# Learned estimates of DFT results for possibly hypothetical materials

| compound | method | remark | work of separation [J/m²] |
|---|---|---|---|
| P6/mmm LaGa2(10-12) on Fm-3m Cu(100), fit 2 | ML-r2SCAN+rVV10 | this method failed a lab check | 2.46 |
| cubic SrZrO₃ (100) grown on MgTe₂O₅ (010) | ML-r2SCAN+rVV10 | this method failed a lab check | 1.38 |
| Mo₃Ge (110) grown on RbNdTe₂ (101̄4) [R3̄m] | ML-r2SCAN+rVV10 | this method failed a lab check | 1.67 |
| Cu₂SnTe₃ (121) grown on BaCu₂O₂ (001) | ML-r2SCAN+rVV10 | this method failed a lab check | 0.91 |
| cubic ZrO₂ (110) grown on BaO (100), fit 2 | ML-r2SCAN+rVV10 | this method failed a lab check | 1.27 |
| KF (100) grown on BaPd (010) | ML-r2SCAN+rVV10 | this method failed a lab check | 0.40 |
| RbDyO₂ (101̄4) grown on cubic ZnS (110) | ML-r2SCAN+rVV10 | this method failed a lab check | 0.69 |
| PdS (101) grown on Ge (110), fit 2 | ML-r2SCAN+rVV10 | this method failed a lab check | 1.66 |
| YP (100) grown on Mg₄Nb₂O₉ (0001) | ML-r2SCAN+rVV10 | this method failed a lab check | 0.90 |
| Pd₅B₂ (100) grown on TaAs₂ (100) | ML-r2SCAN+rVV10 | this method failed a lab check | 2.72 |
| CaSb₂O₆ (101̄2) grown on Ba₃As₁₄ (010) | ML-r2SCAN+rVV10 | this method failed a lab check | 0.86 |
| I41md NbAs(001) on Fm-3m CoSi2(110) | ML-r2SCAN+rVV10 | this method failed a lab check | 4.28 |
| La₂BiO₂ (101) grown on SrTiO₃ (100), fit 2 | ML-r2SCAN+rVV10 | this method failed a lab check | 1.66 |
| Ru (101̄0) grown on NaYS₂ (0001) | ML-r2SCAN+rVV10 | this method failed a lab check | 0.81 |
| LuPd (100) grown on tetragonal GeO₂ (101) | ML-r2SCAN+rVV10 | this method failed a lab check | 4.59 |
| hexagonal BN (0001) grown on TiS₃ (101̄) | ML-r2SCAN+rVV10 | this method failed a lab check | 0.30 |
| cubic ZnS (110) grown on SiS₂ (010) | ML-r2SCAN+rVV10 | this method failed a lab check | 0.19 |
| Fd-3m La2Hf2O7(110) on P2/c InVO4(110) | ML-r2SCAN+rVV10 | this method failed a lab check | 1.25 |
| TiAlN₂ (001) [rock salt (100)] grown on V₈N (110) | ML-r2SCAN+rVV10 | this method failed a lab check | 4.19 |
| Pd (100) grown on Bi₂MgO₆ (110) | ML-r2SCAN+rVV10 | this method failed a lab check | 2.47 |
| R32 Ni3Se2(01-12) on R-3m La2GeI2(0001) | ML-r2SCAN+rVV10 | this method failed a lab check | 0.30 |
| WB (001) grown on MgPSe₃ (0001) | ML-r2SCAN+rVV10 | this method failed a lab check | 0.76 |
| NaCl (110) grown on CuKSe₂ (110) [I4̄2d] | ML-r2SCAN+rVV10 | this method failed a lab check | 0.39 |
| SrTe (100) grown on Ge (110), fit 2 | ML-r2SCAN+rVV10 | this method failed a lab check | 0.48 |